Estimates, from a fitted model

# ML-estimated bandgap [eV]; ML-estimated formation energy [eV per atom]
Cs3AgS2 = 2.76 -1.1
K2CeF6 (potassium cerium fluoride) = 4.87 -3.6
Pd2MnGe2S7 = 1.72 -0.53
RbSbS2O8 = 4.62 -1.7
Ge7N12 = 3.22 -0.01
V0.05Sb4.95IO7 = 2.31 -1.3
Na2Hg(GeS3)2 = 2.69 -0.69
SrSb0.04Bi0.96ClO2 = 3.50 -2.2
Sr2SbO3(PO4) = 4.94 -2.8
Tl4V2HgS12 = 1.54 -0.47
K8RbZn3SbAs4 = 1.27 -0.54
Ba2InSbO6 = 3.08 -2.5
SbS3 = 1.87 -0.22
Zn0.9Mg0.1Se (zinc magnesium selenide) = 2.77 -0.9
PBi(SeO4)2 = 3.85 -1.4
B1.6La0.4O3 = 7.63 -3.0
tetragonal BiCoBrO2 [I4/mmm] = 2.37 -1.2
Cu2K2S4Zr [C2/m] = 1.72 -1.3
Pt0.97Se1.98S0.02 = 0.95 -0.37
Ga0.6In0.4GeTe = 0.78 -0.29
Li3AlB2O5.7S0.3 = 6.11 -2.7
CsSe (cesium selenide) = 2.04 -1.1
K2As8Se3 = 1.60 -0.36
Ba0.05YAsZn0.95O = 1.86 -2.0